According to ML-DFT-r2SCAN, Pt5CaBi [P4/mmm, #123] has a ρ_0 × λ of 16.6 ×10⁻¹⁶ Ω m². At the ML-r2SCAN shifted to the HSE06 gap level, Ca2SrS3 [Immm, #71] shows a birefringence in the long-wavelength limit of 0.0019. According to ML-r2SCAN+U, Rb2InHfV3O12 [P213, #198] has a magnetic moment per atom of 0.000 μ_B/atom. At the ML-DFT-r2SCAN level, CaTi15V3Sb6As2 [P-4m2, #115] shows a Debye temperature θ_D of 391 K. According to ML-DFT-r2SCAN, La5In4 [P63/mcm, #193] has a mean imaginary part of the interband dielectric function from 800 to 2500 nm of 43.9. At the ML-DFT-r2SCAN level, K2Sc4O7 [P-31m, #162] shows a theoretical density of 3.53 g/cm³. At the ML-DFT-r2SCAN level, Au2VNi9 [P4mm, #99] shows a CIE 1976 lightness of 86.2. According to ML-r2SCAN+U, Ba2Sr6Ca12ZnNi3O24 [P4/mmm] has a vibrational Helmholtz free energy at 100 K of 48.0 meV/atom. At the ML-DFT-r2SCAN level, La2MgPd3P4 [P-4m2, #115] shows a cohesive energy of the solid of 4.59 eV per atom. At the ML-DFT-r2SCAN level, Rh2TiGa [P4/mmm, #123] shows an ε″ (interband, 2 eV) of 17.3. According to ML-r2SCAN+U, Gd2Mg2O7 [P-1, #2] has an average phonon wavenumber of 344 cm⁻¹. According to ML-r2SCAN+U, NdLu3CrB9O21 [Pnma] has a Debye temperature θ_D of 582 K. According to ML-r2SCAN+rVV10, RbNdTe2 [R-3m, #166] (300 K) has a frequency below which phonons contribute 50% of κ_L of 45.9 cm⁻¹. According to ML-r2SCAN+rVV10, an AgAlSe2 (101)/Sc4C3 (100) junction has an interface dipole potential step ΔV of 2.03 eV. According to ML-r2SCAN+rVV10, La2PSe [R3m, #160] has a reflectance dip wavelength of 672 nm. At the ML-DFT-r2SCAN level, La2Pd4GaSn3 [P-4m2] shows a cohesive energy of the solid of 4.54 eV per atom.